Output of a DFT surrogate:

We ran ML-r2SCAN on the trigonal Co5Fe3Si(10-10) surface (space group #157) and found that its r²SCAN adsorption energy of OH is -0.9 eV.